Learned estimates of DFT results for real and hypothetical materials (not simulated directly):

Calculations on Mg₄NiO₅ (P422, No. 89) with ML-r²SCAN+U yield a conduction-band effective mass of 10 m₀.
With ML-DFT-r2SCAN, we obtain for Zr₃Zn/a-Al₂O₃, with 4.5 interfacial O atoms per nm² (remark: a learned potential made the glass; this method failed a lab check) a Φm,eff of 3.7 eV.
With ML-r²SCAN+rVV10 with HSE06 band edges, we obtain for AlF₃(112̄0) (rhombohedral trifluoride type) covered by Zr(0001) a barrier height ΦBn of 3.0 eV.
With ML-DFT-HSE06, we obtain for interstitial H in PbB2O4 (Pbcn) (remark: further charges may be stable) a transition level ε(0/-) measured from the VBM of 3.4 eV.
Calculations on amorphous B52Hf25Zr23 oxide with ML-r²SCAN+rVV10 (remark: a learned potential made the glass) yield an E_form of -3.1 eV/atom.
Calculations on non-crystalline Ti₁₁.₃Te₁₀.₉Pb₉.₈Bi₅.₆O₆₂.₅ with ML-r²SCAN+rVV10 (remark: a learned potential made the glass) yield a tensile modulus of 47 GPa.
Calculations on Cu4MgO5 (I-4) with ML-DFT-r2SCAN yield a modulus of rigidity (G) of 35 GPa.
With ML-DFT-r2SCAN, we obtain for C₈H₁₁N₃O₃S (P1̄, No. 2) an αV/3 at 300 K of 22 10⁻⁶/K.
With ML-DFT-r2SCAN, we obtain for BiNbO4 (I4/mmm) (remark: without LO-TO splitting) a highest optical phonon frequency at Γ of 832 1/cm.
With ML-DFT-r2SCAN, we obtain for amorphous Ta65Ti18Si9Sc8 oxide (remark: a learned potential made the glass) an E_form of -2.9 eV/atom.
Calculations on Zn_Al in Sr₃Al₂As₄ (C2/c, No. 15) with ML-r²SCAN+rVV10 with HSE06 band edges (remark: further charges may be stable) yield a transition level ε(0/-) measured from the VBM of 0.0 eV.
With ML-DFT-r2SCAN, we obtain for non-crystalline Y₁₈.₁Al₁₁.₅La₉.₅Sr₂.₁O₅₅.₃N₃.₅ (remark: a learned potential made the glass) a static k value of 18.